Machine-learning estimates for real and hypothetical materials (not simulated directly):

[ML-r2SCAN] orthorhombic Sr2AlSbO5 in #19, temperature: 300 K: cutoff frequency for 50% of the phonon heat transport = 42.1 cm⁻¹
[ML-r2SCAN+rVV10] rhombohedral Ba3YInS6 in #167, temperature: 300 K: cutoff frequency for 50% of the phonon heat transport = 39.6 cm⁻¹
[ML-r2SCAN] Ba2ZnTi2OS6 in P-421m, at 300 K: cutoff frequency for 50% of the phonon heat transport = 36.8 cm⁻¹
[ML-r2SCAN] rhombohedral ZnAl2Si4P2S in #160, temperature: 300 K: cutoff frequency for 50% of the phonon heat transport = 92 cm⁻¹
[ML-r2SCAN] monoclinic BeV2O6 in #5, temperature: 300 K: cutoff frequency for 50% of the phonon heat transport = 97 cm⁻¹
[ML-r2SCAN+U] monoclinic SnF2 in #9, temperature: 300 K: cutoff frequency for 50% of the phonon heat transport = 29.9 cm⁻¹
[ML-r2SCAN+rVV10] hexagonal K3Ca3AlSb4 in #186, temperature: 300 K: cutoff frequency for 50% of the phonon heat transport = 27.3 cm⁻¹
[ML-r2SCAN] monoclinic GdScGe2O7 in #5, temperature: 300 K: cutoff frequency for 50% of the phonon heat transport = 63.0 cm⁻¹
[ML-r2SCAN+U] monoclinic Cr(SO4)F in #15, temperature: 300 K: cutoff frequency for 50% of the phonon heat transport = 77.1 cm⁻¹
[ML-r2SCAN] KBaGeNbO6 in F-43m, at 300 K: cutoff frequency for 50% of the phonon heat transport = 82.2 cm⁻¹
[ML-r2SCAN+rVV10] rhombohedral CaMnIn4Se8 in #160, temperature: 300 K: cutoff frequency for 50% of the phonon heat transport = 26.0 cm⁻¹
[ML-r2SCAN+rVV10] tetragonal Ag4TiTe4 in #121, temperature: 300 K: cutoff frequency for 50% of the phonon heat transport = 17.0 cm⁻¹
[ML-r2SCAN] Nb6SeF17 in P42/mnm, at 300 K: cutoff frequency for 50% of the phonon heat transport = 45.7 cm⁻¹
[ML-r2SCAN] monoclinic Hf2Ge3O10 in #11, temperature: 300 K: cutoff frequency for 50% of the phonon heat transport = 57.2 cm⁻¹
[ML-r2SCAN] trigonal CaGe2SbAsO10 in #143, temperature: 300 K: cutoff frequency for 50% of the phonon heat transport = 75.8 cm⁻¹
[ML-r2SCAN+rVV10] orthorhombic Ca2ZnHfS5 in #36, temperature: 300 K: cutoff frequency for 50% of the phonon heat transport = 47.0 cm⁻¹
[ML-r2SCAN] monoclinic Ag2Ga2Se3S in #5, temperature: 300 K: cutoff frequency for 50% of the phonon heat transport = 37.6 cm⁻¹
[ML-r2SCAN+rVV10] monoclinic RaCaGaGeN in #11, temperature: 300 K: cutoff frequency for 50% of the phonon heat transport = 38.2 cm⁻¹
[ML-r2SCAN] rhombohedral BaNb2O6 in #160, temperature: 300 K: cutoff frequency for 50% of the phonon heat transport = 75.2 cm⁻¹
[ML-r2SCAN+rVV10] Mg5TeSe4 in R3m, at 300 K: cutoff frequency for 50% of the phonon heat transport = 56.7 cm⁻¹
[ML-r2SCAN] hexagonal Na3Ca3GaP4 in #186, temperature: 300 K: cutoff frequency for 50% of the phonon heat transport = 43.7 cm⁻¹
[ML-r2SCAN] CuCd2BS4 in I-4, at 300 K: cutoff frequency for 50% of the phonon heat transport = 33.7 cm⁻¹
[ML-r2SCAN] monoclinic NiHf2O4 in #8, temperature: 300 K: cutoff frequency for 50% of the phonon heat transport = 51.2 cm⁻¹
[ML-r2SCAN] La6Sn4Pt2S6O15 in P-3, at 300 K: cutoff frequency for 50% of the phonon heat transport = 44.3 cm⁻¹
[ML-r2SCAN] cubic Si(SeO3)2 in #205, temperature: 300 K: cutoff frequency for 50% of the phonon heat transport = 60.0 cm⁻¹
[ML-r2SCAN] tetragonal AgBSe2 in #122, temperature: 300 K: cutoff frequency for 50% of the phonon heat transport = 45.6 cm⁻¹
[ML-r2SCAN+rVV10] Ca2NI in R-3m, at 300 K: cutoff frequency for 50% of the phonon heat transport = 64.2 cm⁻¹
[ML-r2SCAN+rVV10] rhombohedral Rb3Ho2Cl9 in #167, temperature: 300 K: cutoff frequency for 50% of the phonon heat transport = 27.5 cm⁻¹
[ML-r2SCAN] monoclinic Mg2CdZn2Te5 in #5, temperature: 300 K: cutoff frequency for 50% of the phonon heat transport = 26.2 cm⁻¹
[ML-r2SCAN] orthorhombic Ca2CdP2 in #36, temperature: 300 K: cutoff frequency for 50% of the phonon heat transport = 44.0 cm⁻¹
[ML-r2SCAN] hexagonal HfMgTiB2O8 in #173, temperature: 300 K: cutoff frequency for 50% of the phonon heat transport = 73.3 cm⁻¹
[ML-r2SCAN+rVV10] LiGaSiSe4 in I-4, at 300 K: cutoff frequency for 50% of the phonon heat transport = 39.5 cm⁻¹